# Output of a DFT surrogate (not simulated directly)

ML-r²SCAN gives the Mn2InO (1 1 0) surface (space group Cmcm, no. 63) a work function of 4.00 eV.